Neural-network predictions for materials that may not exist

crystal	symmetry	functional	effective mass of holes [m_0]
AgFe2GaSe4	Cm	ML-r2SCAN+rVV10	2.46
Mo2O5F2	P1, no. 1	ML-r2SCAN+U	3.4
CsAgAl2Cl8	P-3, no. 147	ML-r2SCAN+rVV10	8.6
Na3ZnMn2F9	P-3m1	ML-r2SCAN+U	10.0